# Values estimated by a neural network for real and hypothetical materials

formula & symmetry & functional & remark & result \\
\hline
glassy 74SiO$_{2}$–14BaO–12GeO$_{2}$ (mol%) & - & ML-r2SCAN+rVV10 & a learned potential made the glass & average cation coordination number 4.48 \\
cesium sodium gallium phosphide Cs$_{2}$NaGaP$_{2}$ & Ibam & ML-r2SCAN+rVV10 and r2SCAN & - & electron-polaron binding energy E$_{b}$ 35 meV \\
Sr3Fe4Ba4 & I-43m & ML-DFT (r2SCAN) & - & total density of states (TDOS) at E$_{F}$ 0.86 per eV per atom \\
CuCa15O16 & Cm & ML-DFT (r2SCAN) & - & maximum local magnetic moment 0.69 μB \\